A fitted model's guesses for known or invented materials (not first-principles results)

ML-r²SCANh run on K2H2P2O6·2H2O in P21/c, No. 14 finished: optical permittivity ε_opt = 2.23
ML-r2SCAN run on Cs2Ta2BeBi2O10 in P2/c, No. 13 finished: r2SCAN high-frequency relative permittivity = 3.91
ML-HSE06 run on Sr5Cu2O8 in I4/mmm, No. 139 finished: optical permittivity ε_opt = 4.18
ML-r2SCAN run on CaCeO3 in R-3, No. 148 finished: r2SCAN high-frequency relative permittivity = 4.31
ML-r2SCAN run on NiHgO2 in R-3m, No. 166 finished: r2SCAN high-frequency relative permittivity = 7.21
ML-r²SCAN+U+rVV10 and HSE06 run on NiTa2F12 in P-1, No. 2 finished: optical permittivity ε_opt = 2.29
ML-r²SCAN+U and HSE06 run on KPu2PaSi2O11 in P4/mbm, No. 127 finished: optical permittivity ε_opt = 3.58
ML-r2SCAN run on Rb2GeSe3 in C2/m, No. 12 finished: r2SCAN high-frequency relative permittivity = 3.94
ML-r2SCAN run on Li2Ba2Mg2SiTe3 in Pm, No. 6 finished: r2SCAN high-frequency relative permittivity = 7.27
ML-HSE06 run on Li2CaSi in Fm-3m, No. 225 finished: optical permittivity ε_opt = 13.9
ML-r²SCAN and r²SCAN+rVV10 run on HfIn2PSe7 in P1, No. 1 finished: optical permittivity ε_opt = 7.78
ML-r2SCAN run on KGeSi2As3 in C2/m, No. 12 finished: optical permittivity ε_opt = 7.43
ML-HSE06, on the structure from r²SCAN+U run on CaMnAlF7 in C2/c, No. 15 finished: optical permittivity ε_opt = 2.05
ML-r²SCAN and HSE06 run on SrCu2Si2O7 in Pnma, No. 62 finished: optical permittivity ε_opt = 3.06
ML-r2SCAN run on In6AsP5 in C222, No. 21 finished: r2SCAN high-frequency relative permittivity = 10.1
ML-HSE06 run on H14C11N8O6 in P-1, No. 2 finished: optical permittivity ε_opt = 2.85
ML-HSE06 run on orthorhombic CaGe2O5 finished: optical permittivity ε_opt = 3.49
ML-HSE06 run on Mg10In6Hg3Se15S4 in C2/m, No. 12 finished: optical permittivity ε_opt = 6.52
ML-HSE06, on the structure from r²SCAN run on Mn3YO6 in Cmc21, No. 36 finished: optical permittivity ε_opt = 5.11
ML-r2SCAN run on Li2MgThS4 in I-42m finished: r2SCAN high-frequency relative permittivity = 5.28
ML-HSE06 run on Ba2Ti(MgO3)2 in C2/m, No. 12 finished: optical permittivity ε_opt = 3.78
ML-HSE06 run on Mn3FeF12 in C2, No. 5 finished: optical permittivity ε_opt = 3.04
ML-r2SCAN run on BaMg2(PO4)2 in P-3 finished: optical permittivity ε_opt = 2.37
ML-r2SCAN run on Sr3Fe2O8 in C2/m finished: r2SCAN high-frequency relative permittivity = 5.96